Estimates, from a fitted model

# ML-estimated band gap [eV]; ML-estimated volume per atom [Å³]; ML-estimated Debye temperature [kelvin]
CsAsH2S3 | 3.12, 24, 154
Ga3Pb10Br3O13 | 3.06, 19.8, 181
H8PtC3BrY | 3.04, 11.7, 238
Sr1.97Ca0.03NiWO6 | 3.18, 12.2, 421
CaTiS2 | 0.70, 18.5, 454
Ga0.5In0.5As0.35P0.65 | 1.62, 23, 328
Na2TbO2.97S0.03 | 4.61, 13.4, 412
CoCl3 | 2.27, 21, 228
Ge0.18Sn0.82S (Pnma, orthorhombic) | 1.26, 24, 225
Mn0.4Zn0.6SiN2 | 3.88, 10.9, 684
Ge0.31TePb0.69 | 0.37, 32, 172
Rb1.8Cs1.2CeCl6 | 3.50, 37, 154
EuAl2P2O7 | 3.95, 14.7, 408
Cs3Sb1.1Bi0.9Cl9 | 2.81, 34, 150
Cs3ScP2O8 | 6.10, 16.8, 336
Pr2Mg0.5Ca0.5IrO6 | 0.63, 12.7, 391
GdSc0.95Al0.05S3 | 2.09, 21, 321
Ag2SrGeSe4 | 1.38, 25, 176
CdCl12Rb4Sb2 | 2.98, 31, 169
Si0.96Ge0.04C | 2.82, 10.5, 1081
Sr2MnGe2Se0.2S5.8O | 3.11, 24, 267
Rb3NdP2S8 | 3.17, 28, 197
BaCu2Ge0.17Sn0.83O4 | 2.02, 15.3, 311
V2PdO7 | 1.45, 12.8, 368